Output of a DFT surrogate (not calculations)

ML-r²SCAN run on Ti2NbZn [P4mm] finished: energy of formation = -0.07 eV per atom
ML-HSE06 run on Ca5AlTi3TaSi5S25 [P-1] finished: energy of formation = -1.32 eV per atom